Output of a DFT surrogate for real and hypothetical materials (not simulated directly).

crystal; space group; theory; modulus of rigidity [GPa]
Mn3PtCu; Pm-3m; ML-r²SCAN; 64
C₁₆H₁₂BrFO₂S; #2; ML-r²SCAN+rVV10; 5.0
Au₃Ca₂P; #123; ML-r²SCAN; 26.0
VMnTiMgSe₆; #2; ML-r²SCAN; 28.4